Task: estimate the ML-r²SCAN result for intermetallic YScIr (P-62m).
Answer: avg. Im ε_inter for λ from 800 to 2500 nm 29.3

Task: estimate the ML-r²SCAN result for intermetallic Mg4Ag15Sn (P4/mmm).
Answer: avg. Im ε_inter for λ from 800 to 2500 nm 26.7

Task: estimate the ML-r²SCAN result for CaSr4Sb2 (calcium strontium antimonide) (P4_2/mnm).
Answer: avg. Im ε_inter for λ from 800 to 2500 nm 8.7

Task: estimate the ML-r²SCAN result for Li2Au3Si2 (lithium gold silicide) (C2/m).
Answer: avg. Im ε_inter for λ from 800 to 2500 nm 29.2

Task: estimate the ML-r²SCAN result for Nb4WSi3 (niobium tungsten silicide) (I4/mcm).
Answer: avg. Im ε_inter for λ from 800 to 2500 nm 45.3

Q: What does ML-r²SCAN give for HfTi2Mg4 (I4/mmm)?
A: The avg. Im ε_inter for λ from 800 to 2500 nm is 38.6.

Q: What does ML-r²SCAN give for intermetallic LaMg6Zn2 (I4/mcm)?
A: The avg. Im ε_inter for λ from 800 to 2500 nm is 55.0.

Task: estimate the ML-r²SCAN result for Ca2Na3Al4Si (calcium sodium aluminum silicide) (P-4m2).
Answer: avg. Im ε_inter for λ from 800 to 2500 nm 21.2

Q: What does ML-r²SCAN give for Mg2PtGa3 (P63/mmc)?
A: The avg. Im ε_inter for λ from 800 to 2500 nm is 32.9.

Q: What does ML-r²SCAN give for AlFeCoSi3 (aluminum iron cobalt silicide) (Cmmm)?
A: The avg. Im ε_inter for λ from 800 to 2500 nm is 14.9.

Task: estimate the ML-r²SCAN result for In4CuGe (indium copper germanide) (C2/m).
Answer: avg. Im ε_inter for λ from 800 to 2500 nm 78.7

Task: estimate the ML-r²SCAN result for intermetallic La3Ni2PtSn3 (Pca2_1).
Answer: avg. Im ε_inter for λ from 800 to 2500 nm 28.5

Task: estimate the ML-r²SCAN result for intermetallic Ca2Pt3BaSn4 (P-1).
Answer: avg. Im ε_inter for λ from 800 to 2500 nm 30.4

Task: estimate the ML-r²SCAN result for intermetallic Mg3Au2Sn3 (P-62m).
Answer: avg. Im ε_inter for λ from 800 to 2500 nm 64.2

Q: What does ML-r²SCAN give for intermetallic SrLa2Pt2 (P4/mbm)?
A: The avg. Im ε_inter for λ from 800 to 2500 nm is 36.8.

Task: estimate the ML-r²SCAN result for intermetallic TiSn2 (I4/mmm).
Answer: avg. Im ε_inter for λ from 800 to 2500 nm 31.9